Surrogate-model predictions

crystal; method; remark; result
P4/mmm FePt (101)/Pmn21 Te2SO7 (110) interface; ML-estimated r2SCAN+rVV10; this method failed a lab check: work of separation; work of interfacial separation 1 J m-2
Pnma NiGe (101)/Fm-3m SrF2 (111) interface; ML-estimated r2SCAN+rVV10; this method failed a lab check: work of separation; work of interfacial separation 0.4 J m-2
Immm LiC(112) on Pnnm FeAs2(010); ML-estimated r2SCAN+rVV10; -; work of interfacial separation 0.6 J m-2
Fd-3m Ti2C(100) on Cmcm ZrSi(010); ML-estimated r2SCAN+rVV10; -; work of interfacial separation 2.9 J m-2
CuZn (110) in contact with ζ-Fe2N-structured Mo2C (101); ML-estimated r2SCAN+rVV10; this method has passed no lab check, and failed one on pairs that react; work of separation (WoS) 3 J m-2
Fm-3m CsH (100)/R-3m BaGeF6 (10-10) interface; ML-estimated r2SCAN+rVV10; -; work of interfacial separation 0.4 J m-2
Pa-3 CuS2 (100)/Fm-3m Mg2Sn (111) interface; ML-estimated r2SCAN+rVV10; this method failed a lab check: work of separation; work of interfacial separation 1 J m-2
Fm-3m Co2FeAl (100)/I4/mcm SrS2 (001) interface; ML-estimated r2SCAN+rVV10; this method failed a lab check: work of separation; work of interfacial separation 2.7 J m-2